Properties predicted by machine learning for real and hypothetical materials

ML-r2SCAN and r2SCAN+rVV10 run on SrThBr6 [Pmma, no. 51] finished: reflectance below the gap = 0.12
ML-DFT (r2SCAN) run on SrAl2Te2SeS [R3m, no. 160] finished: predicted least direct gap = 2.5 eV
ML-DFT (r2SCAN) run on Ca2YTaN4 [P2/m, no. 10] finished: cohesive energy = 6.0 eV/atom
ML-DFT (r2SCAN) run on Y3PtAg2 [Cmmm] finished: interband ε2 (2 eV) = 6.4